# ML estimates (not simulated directly)

monoclinic BeLi2GeSe4 (C2/c), 300 K by ML-DFT (r2SCAN) => Γ_4ph as a percentage of Γ_total for heat-carrying phonons 11.6
monoclinic BaCaSi2O6 (C2/c), 300 K by ML-DFT (r2SCAN) => Γ_4ph as a percentage of Γ_total for heat-carrying phonons 10.8